# Learned estimates of DFT results for possibly hypothetical materials

ML-r2SCAN+rVV10 with HSE06 band edges predicts that Se vacancy in BaSrSn2Se4 [P2/m] (remark: further charges may be stable) has a transition level ε(-/0) measured from the VBM of 1.4 eV.
ML-r2SCAN gives cubic InPd₃ [Pm3̄m, no. 221] a ρ(300 K) of 11 μΩ·cm.
ML-r2SCANh predicts that Ca2Si(CN2)4 [I-42m] has an ion-clamped dielectric constant of 3.1.
ML-r2SCAN with HSE06 band edges gives a Mn substitutional on Y in trigonal YGdRb₂O₄ [P3̄m1, no. 164] (optimal growth conditions for forming the defect) (remark: further charges may be stable) a formation energy with the Fermi level at midgap of 1.2 eV.
ML-r2SCAN+rVV10 gives one antimony and one sulfur atom with their lattice sites swapped in rhombohedral Sb₂S₃ [R3̄m, no. 166] (charge: 0) a site-exchange energy for two neighboring atoms of 1.8 eV.
ML-r2SCAN+rVV10 gives Ni₃Mg₂Si Laves phase(112̄3) surface a surface formation energy of 2.1 J/m^2.
ML-HSE06 gives a Si substitutional on P in orthorhombic In₄As₃P [Pmm2, no. 25] (remark: further charges may be stable) a transition level ε(-/0) measured from the VBM of 0.0 eV.
ML-r2SCAN predicts that MnAl/a-Al₂O₃ (remark: a learned potential made the glass) has a rigid work of separation of 1.4 J/m^2.
ML-r2SCAN+rVV10 gives melt-quenched amorphous silicon hafnium zirconium oxynitride (Hf/(Si+Hf+Zr) = 0.29, Zr/(Si+Hf+Zr) = 0.2, N/(N+O) = 0.41) (remark: a learned potential made the glass) a formation energy per atom of -2.5 eV/atom.
ML-r2SCAN+rVV10 with HSE06 band edges gives Ba₃In₂O₆ (001) [I4/mmm] deposited on Ag₂GeS₃ (010) [Cmc2₁] a ΔEv (Ba₃In₂O₆ relative to Ag₂GeS₃) of -0.8 eV.
ML-DD-RSH-CAM predicts that a Te monovacancy in cubic Cd₄TeSe₃ [P4̄3m, no. 215] (remark: further charges may be stable) has a transition level ε(-/0) measured from the VBM of 2.0 eV.
ML-r2SCAN+rVV10 with HSE06 band edges gives Fm-3m TiN(100) on F-43m CdS(100) (remark: this method failed a lab check) an n-type Schottky barrier height of -0.2 eV.
ML-DD-RSH-CAM predicts that a Tm substitutional on Zn in tetragonal YZn₂PN₄ [I4̄, no. 82] (remark: further charges may be stable; 4f levels left out) has a transition level ε(-/0) measured from the VBM of 4.2 eV.
ML-r2SCAN predicts that melt-quenched amorphous silicon lanthanum oxynitride (La/(Si+La) = 0.35, N/(N+O) = 0.17) (remark: a learned potential made the glass) has a formation energy per atom of -2.9 eV/atom.
ML-r2SCAN with HSE06's shift predicts that amorphous Ta67Al33 oxynitride with 29% N (remark: a learned potential made the glass; this method failed a lab check) has a predicted Tauc band gap of 3.6 eV.
ML-r2SCAN gives rhombohedral Ti₃ScY₂As₆ [R3̄m, no. 166] a predicted band gap of 0.0 eV.